Estimates, from a fitted model

Columns: ML-estimated Debye temperature [kelvin]; ML-estimated formation enthalpy [eV/atom]; ML-estimated atomic volume [Å³]
LuMn2 | 295 -0.15 16.83
LuPAu | 242 -1.0 19.05
LaCo4P12 | 615 -0.60 14.35
ZnP | 380 -0.30 17.48
NiAg1.9K0.1O2 | 247 -0.66 12.30
CeSmMgZn12Ga | 314 -0.31 17.38
Sm3Rh | 153 -0.49 27.7
ErCu9Mo3 | 323 0.02 13.71
PdPtAs | 191 -0.39 15.30
Y2Hf | 226 -0.05 29.1
Rh0.84Pt0.16 | 417 -0.01 13.99
CaZn4P12 | 407 -0.41 19.57
YP2Pt4 | 234 -0.9 16.07
Au2.63Ni2Sn0.37 (space group P42/mnm) | 227 -0.03 14.78
SrAuAs | 229 -0.9 24.3
Gd3Sn4Pd8 | 207 -0.9 19.04